Properties predicted by machine learning for materials that may not exist (not calculations)

[ML-r²SCAN] Ca5GaSn4PtAu (Pm): phonon-limited resistivity at 300 K = 45 μΩ cm
[ML-r²SCAN] VCoRuIr (Pmmm): phonon-limited resistivity at 300 K = 18 μΩ cm